Estimates, from a fitted model

Columns: ML-estimated characteristic Debye temperature [K]; ML-estimated Young's modulus [gigapascals]; ML-estimated thermal conductivity [W/m·K]; ML-estimated bulk modulus [GPa]
Fe0.75Co0.25Sb2S4: 242 49.1 1.26 38
hafnium zirconium phosphide (HfZrP): 335 219 17.9 140
corundum-type cobalt sesquioxide: 649 326 18.3 240
Ca1.4Gd0.6CoO4 (I4/mmm): 453 166 2.93 140
Li0.88Nb3N1.8O2.2: 443 282 16.7 200
HfCoGe: 351 229 5.4 170
CeNiGa3: 290 126 15.5 90
PrSnPd2 intermetallic: 193 65 9.6 100